# Learned estimates of DFT results for possibly hypothetical materials

ML-r2SCAN+rVV10 run on glassy hafnium silicon tantalum titanium oxide (Si/(Hf+Si+Ta+Ti) = 0.29, Ta/(Hf+Si+Ta+Ti) = 0.13, Ti/(Hf+Si+Ta+Ti) = 0.04) (remark: a learned potential made the glass) finished: density = 6.78 g/cm³
ML-r2SCAN+rVV10 run on glassy barium aluminum oxide (Ba0.95Al0.05O1.025) (remark: a learned potential made the glass) finished: density = 5.46 g/cm³
ML-r2SCAN+rVV10 run on glassy calcium silicon bismuth niobium oxide (Si/(Ca+Si+Bi+Nb) = 0.29, Nb/(Ca+Si+Bi+Nb) = 0.21, Bi/(Ca+Si+Bi+Nb) = 0.2) (remark: a learned potential made the glass) finished: density = 4.56 g/cm³
ML-r2SCAN+rVV10 run on amorphous Si53Zr33Pb14 oxide (remark: a learned potential made the glass) finished: density = 4.10 g/cm³
ML-r2SCAN+rVV10 run on amorphous Ta78Hf14Ge8 oxide (remark: a learned potential made the glass) finished: density = 7.49 g/cm³
ML-r2SCAN+rVV10 run on glassy tungsten silicon oxide (W0.77Si0.23O2.77) (remark: a learned potential made the glass) finished: density = 4.77 g/cm³
ML-r2SCAN+rVV10 run on amorphous Zn74Sb14Ge12 oxide (remark: a learned potential made the glass) finished: density = 5.60 g/cm³
ML-r2SCAN+rVV10 run on glassy aluminum calcium oxide (Ca/(Al+Ca) = 0.32) (remark: a learned potential made the glass) finished: density = 2.96 g/cm³
ML-r2SCAN+rVV10 run on amorphous Al14Se86 (remark: a learned potential made the glass) finished: density = 4.06 g/cm³
ML-r2SCAN+rVV10 run on amorphous In32Sr23Al23La22 oxide (remark: a learned potential made the glass) finished: density = 5.38 g/cm³
ML-r2SCAN+rVV10 run on glassy Se-Ge-Si (31 at.% Ge and 25 at.% Si, balance Se) (remark: a learned potential made the glass) finished: density = 4.05 g/cm³
ML-DFT (r2SCAN) run on a-Fe-B-P (5 at.% B and 4 at.% P, balance Fe) (remark: a learned potential made the glass) finished: density = 7.45 g/cm³